- Ti (0001) on a rock salt-type CaO (001) substrate: ML-r2SCAN+rVV10 with HSE06 band edges n-type barrier height 1.04 eV
- Ni (111) on a pseudobrookite-type Ta3N5 (110) substrate: ML-r2SCAN+rVV10 with HSE06 band edges n-type barrier height 0.51 eV